Provenance: each value below was estimated by a machine-learned model emulating the named method, and none was calculated or measured. Some random noise has been added.

We consider the Na-on-Ga substitution next to a single Mo atom replacing Ga in InGaAs2, for which the ML-predicted HSE06 pair binding energy (neutral charge states, negative if unbound) is about 0.5 eV.
In ML-predicted HSE06, the defect-pair binding energy (all species neutral, positive for attraction) associated with the Na interstitial next to Ag at an interstitial site in monoclinic ZrO2 is 0.86 eV.
For a defect pair in monolayer MoTe2 with a single Li adatom next to the vanadium-on-Te substitution, the ML-predicted HSE06 defect-pair binding energy (all species neutral, positive for attraction) is 1.4 eV.
Estimated binding energy (neutral pair relative to its separate neutral parts, positive if bound) for the nearest-neighbour pair of Ti on the Zn sublattice and a single Cl atom replacing O in ZnO (ML-predicted HSE06): -1.68 eV.
According to ML-predicted HSE06, the binding energy (energy released when two neutral defects form a neutral pair) for one Al atom in an interstitial position and Hf occupying one Zn site side by side in zinc-blende ZnTe equals 1.2 eV.
In the ML-predicted HSE06 description of the Ag_i defect and Li at a site normally held by Ga on neighbouring sites in β-Ga2O3, the pairing energy (isolated neutral defects minus neutral pair, positive if bound) is 4.57 eV.
